Crystal & Space group & Method & low-frequency dielectric constant \\
\hline
orthorhombic AgCNO & Cmcm, no. 63 & ML-DFT (r2SCAN) & 7.3 \\
tetragonal Cs2HgSnSe4 & P4bm, no. 100 & ML-HSEsol & 9.8 \\
monoclinic SiAs2S4 & C2, no. 5 & ML-DFT (r2SCAN) & 7.6 \\
monoclinic CaZn(OH)3Cl & P2_1/m, no. 11 & ML-r2SCAN+rVV10 and HSE06 & 7.5 \\
rhombohedral CaCrHf(PO4)3 & R3c, no. 161 & ML-r2SCAN+U and HSE06 & 8.6 \\
Li3CrO4 & Fmm2 & ML-r2SCAN+U and HSE06 & 8.4 \\
monoclinic Zn3NBr2F & Pm, no. 6 & ML-HSEsol & 8.0 \\
orthorhombic Ca2SiO4 & Pnma, no. 62 & ML-DFT (r2SCAN) & 7.5 \\
monoclinic B3AsSe3 & Cm, no. 8 & ML-r2SCAN and r2SCAN+rVV10 & 8.6 \\
Sr2MgBeP4O14 & Pbcm & ML-DFT (r2SCAN) & 7.2 \\
CsAuI3 & I4/mmm & ML-r2SCAN and r2SCAN+rVV10 & 17.8 \\
YSc2AlS6 & R3 & ML-r2SCAN and r2SCAN+rVV10 & 18.3 \\
hexagonal Bi24Nb2Se41 & P-6c2, no. 188 & ML-DFT (r2SCAN) & 60.8 \\
Na2In2Ga4N15Cl & Cmc21 & ML-DFT (r2SCAN) & 9.4 \\
trigonal YScZrO5 & P31m, no. 157 & ML-DFT (r2SCAN) & 18.9 \\
CsYTi15O32 & Pmm2 & ML-B3LYP & 23.9 \\
monoclinic Na7TiH4O25 & Pm, no. 6 & ML-r2SCAN and HSE06 & 6.00 \\
tetragonal Sc2GeP8Se11 & I-42m, no. 121 & ML-r2SCAN and r2SCAN+rVV10 & 10.4 \\
monoclinic Ca5Mn2N6 & Pm, no. 6 & ML-DFT (r2SCAN) & 17.9 \\
monoclinic AlIF2 & C2/m, no. 12 & ML-r2SCAN+U+rVV10 and HSE06 & 6.12 \\
rhombohedral Sr2Sc2O5 & R-3m, no. 166 & ML-DFT (r2SCAN) & 16.8 \\
monoclinic AuSb(PO4)2 & C2/m, no. 12 & ML-DFT (r2SCAN) & 6.27 \\
tetragonal Fr2NiO2 & I4/mmm, no. 139 & ML-r2SCAN+U and HSE06 & 8.5 \\
triclinic Lu6TiO12 & P1, no. 1 & ML-r2SCAN and HSE06 & 17.2 \\
Nb2NiS5 & P1 & ML-DFT (r2SCAN) & 19.1 \\
rhombohedral LiNbN2 & R-3m, no. 166 & ML-DFT (r2SCAN) & 172 \\
tetragonal Sc3AgTeAs2Se & P-4m2, no. 115 & ML-DFT (r2SCAN) & 23.8 \\
trigonal Mn5Ga3Bi2As2P3O5 & P3m1, no. 156 & ML-r2SCAN+U and HSE06 & 14.1 \\
Li3Ti3Fe3SiGe2O18 & P-42m & ML-DFT (r2SCAN) & 17.3 \\
FrRb2Ag3P2 & Pbcn & ML-r2SCAN and r2SCAN+rVV10 & 10.9 \\
monoclinic Rb2SnW3O12 & C2, no. 5 & ML-r2SCANh & 17.5 \\
monoclinic Ba2CuMoO6 & C2, no. 5 & ML-r2SCAN+U and HSE06 & 24.2 \\